Estimates, from a fitted model

Columns: ML-estimated bandgap [eV]; ML-estimated formation enthalpy [eV/atom]; ML-estimated highest phonon frequency [cm-1]; ML-estimated Debye temperature [K]
CaBiCuTe₃: 0.51, -0.68, 175, 173
CdLi₂(PSe₃)₂: 2.43, -0.64, 504, 193
TbSc₀.₃In₀.₇O₃: 4.15, -3.2, 655, 428
Bi₂S₂IF: 1.42, -0.8, 354, 155
K₂In₂GeSe₆: 2.30, -0.9, 296, 164
Pm₂S₃ (promethium sesquisulfide) (Im-3m, cubic): 2.76, -2.4, 317, 308
Cr₂SnSe₄ (Pnma, orthorhombic): 0.66, -0.61, 275, 231
InGeAgO₁.₆Se₂.₄: 1.91, -0.8, 685, 192
KCaF₃ (potassium calcium trifluoride): 10.86, -3.7, 376, 419
AgSb₂HCl₈: 3.16, -0.78, 923, 147
Mg0.67Hg2.33P2: 0.70, -0.18, 335, 176
CaNiSO: 1.25, -1.8, 580, 338
Ca2OSe: 4.15, -2.7, 399, 352
CeRbSe₄: 1.56, -1.4, 243, 182
CdCuLaS₃: 2.21, -1.4, 306, 263
CsScCdTe₃ (Cmcm, orthorhombic): 1.52, -1.1, 222, 148
GeS₁.₅Se₀.₅: 2.84, -0.43, 421, 201
Co₀.₀₈Ga₁.₉₂O₃: 4.33, -2.2, 773, 561
CuSe2O6: 3.01, -0.8, 946, 262
Sr₂Mg₃Ag₂As₄: 1.09, -0.8, 261, 285
Hg₀.₁₄₁₁Sr₁.₆₂₂₉H₂.₅₂₉I: 2.85, -1.0, 1031, 227
Pt0.3Ni0.7S2: 0.29, -0.42, 411, 353
ZrZnAg2Se4: 1.57, -0.77, 257, 180
Br₂Cd₃Fe₂O₅: 2.07, -1.4, 628, 270